crystal	functional	remark	Young's modulus [GPa]
amorphous 35.1In2O3-39.2ZnO-25.7SiO2 (mol%)	ML-r2SCAN+rVV10	a learned potential made the glass	96